Machine-learning estimates, not calculations

ML-estimated r2SCAN+rVV10 predicts that FeP<sub>2</sub>(010) [Pnnm] covered by SnO<sub>2</sub>(101) [P4<sub>2</sub>/mnm] has a work of separation of 2.4 J/m².